Neural-network predictions for possibly hypothetical materials (not calculations):

Sc₄Pb₂N₃ (P3̄m1, no. 164) by ML-r2SCAN → shear modulus μ 48.4 GPa